Estimated by a model fitted to DFT

{"formula": "SnO", "sg": "P4/nmm", "case": "interstitial As atom in charge state -1, tetragonal", "xc": "ML-estimated HSE06", "migration barrier [eV]": 0.99}
{"formula": "TaC", "case": "H on the Ta site paired with a Ta vacancy, rock-salt", "xc": "ML-predicted r2SCAN", "long-range migration barrier [eV]": 3.46}
{"formula": "ZrO2", "case": "mobile interstitial Ti [+1], monoclinic", "xc": "ML-estimated r2SCAN", "energy barrier for diffusion (excluding formation) [eV]": 2.59}
{"formula": "LiTaO3", "case": "interstitially diffusing Be carrying total charge +2, rhombohedral", "xc": "estimated r2SCAN", "kinetic barrier to long-range diffusion [eV]": 1.22}
{"formula": "Au", "sg": "Fm-3m", "case": "K hopping via vacancies, fcc, on Au's site, paired with a vacancy of Au", "xc": "ML-predicted r2SCAN", "migration energy [eV]": 1.88}
{"formula": "zincblende ZnS", "case": "interstitial vanadium diffusion, +2 charge state", "xc": "estimated hybrid DFT (HSE06)", "migration barrier [eV]": 1.31}
{"formula": "SiC", "sg": "P63mc", "case": "interstitial W diffusion, 4H, charge +2", "xc": "ML-estimated r2SCAN", "migration barrier [eV]": 2.57}
{"formula": "bulk 2H-WS2", "case": "Mo on interstitial sites [+1]", "xc": "surrogate r2SCAN", "migration barrier [eV]": 1.17}
{"formula": "ZrN", "sg": "Fm-3m", "case": "Mg on N moving with a neighbouring V_N, rock-salt", "xc": "ML-estimated r2SCAN", "diffusion barrier [eV]": 3.71}
{"formula": "AlN", "sg": "P63mc", "case": "vanadium migration by the interstitial mechanism, wurtzite, charge 0", "xc": "estimated r2SCAN meta-GGA", "migration barrier [eV]": 1.91}
{"formula": "hafnon, HfSiO4", "case": "interstitial As atoms in charge state 0", "xc": "estimated r2SCAN", "hopping barrier for long-range diffusion [eV]": 0.62}
{"formula": "Ag", "sg": "Fm-3m", "case": "Se substituting Ag and migrating via a Ag vacancy, fcc", "xc": "surrogate r2SCAN", "diffusion barrier [eV]": 0.54}
{"formula": "SrTiO3", "sg": "I4/mcm", "case": "fluorine migration by the vacancy mechanism, tetragonal, on O's site, paired with a vacancy of O, charge +3", "xc": "ML-estimated HSE06", "hopping barrier for long-range diffusion [eV]": 0.64}
{"formula": "InP", "sg": "F-43m", "case": "Nb migration by the vacancy mechanism, zinc-blende, on In's site, paired with a vacancy of In, charge -2", "xc": "surrogate HSE06", "migration barrier [eV]": 1.86}
{"formula": "InGaAs2", "sg": "P-4m2", "case": "migration of interstitial niobium, ordered zinc-blende, charge 0", "xc": "ML-r2SCAN", "migration barrier [eV]": 0.92}
{"formula": "ZnO", "sg": "P63mc", "case": "interstitial Ar diffusion, wurtzite, charge 0", "xc": "estimated r2SCAN", "migration energy [eV]": 0.8}
{"formula": "rutile TiO2", "case": "Zr on interstitial sites in charge state +2", "xc": "estimated r2SCAN", "long-range migration barrier [eV]": 1.64}
{"formula": "diamond", "case": "Cr interstitial in charge state +2", "xc": "surrogate r2SCAN", "migration barrier [eV]": 1.83}
{"formula": "Si", "sg": "Fd-3m", "case": "Ni_int in charge state +1, diamond-cubic", "xc": "ML-HSE06", "migration enthalpy [eV]": 0.17}
{"formula": "HfO2", "sg": "Pca21", "case": "interstitially diffusing W carrying total charge +3, polar orthorhombic", "xc": "ML-predicted HSE06", "migration barrier [eV]": 3.14}
{"formula": "GeO2", "case": "interstitially diffusing N in charge state 0, rutile", "xc": "ML-estimated r2SCAN", "activation energy for migration [eV]": 1.19}
{"formula": "CaF2", "sg": "Fm-3m", "case": "In_i with charge +3, fluorite-type", "xc": "surrogate r2SCAN", "hopping barrier for long-range diffusion [eV]": 2.29}
{"formula": "TaN", "sg": "P-6m2", "case": "vacancy-assisted Al on N sites (with V_N), WC-type", "xc": "estimated r2SCAN", "energy barrier for diffusion (excluding formation) [eV]": 4.93}
{"formula": "CdTe", "case": "+5 state of Ta_i, zinc-blende", "xc": "estimated r2SCAN", "energy barrier for diffusion (excluding formation) [eV]": 1.76}
{"formula": "Al2O3", "sg": "R-3c", "case": "W interstitial in the +1 charge state, corundum", "xc": "surrogate r2SCAN", "migration barrier [eV]": 2.81}
{"formula": "zinc-blende GaSb", "case": "La atom at an interstitial site in the +1 charge state", "xc": "estimated r2SCAN", "migration enthalpy [eV]": 1.39}
{"formula": "YOF", "sg": "R-3m", "case": "vacancy-assisted Lu on Y sites (with V_Y) [-3], rhombohedral", "xc": "ML-HSE06", "migration energy [eV]": 3.16}
{"formula": "GaP", "sg": "F-43m", "case": "Mn interstitial [0], zinc-blende", "xc": "ML-estimated r2SCAN", "migration barrier [eV]": 0.53}
{"formula": "BeO", "case": "interstitially diffusing Ti with charge 0, wurtzite", "xc": "estimated r2SCAN", "migration energy [eV]": 1.28}
{"formula": "ZnSe", "case": "-2 state of vacancy-mediated Sr_Zn (V_Zn partner), zinc-blende", "xc": "ML-predicted r2SCAN", "migration barrier [eV]": 1.79}
{"formula": "GaN", "sg": "P63mc", "case": "F migration by the interstitial mechanism, wurtzite, charge +1", "xc": "ML-HSE06", "migration energy [eV]": 2.18}
{"formula": "Y2O3", "sg": "Ia-3", "case": "migration of interstitial nitrogen, bixbyite, charge +3", "xc": "ML-predicted r2SCAN", "rate-limiting migration barrier [eV]": 0.93}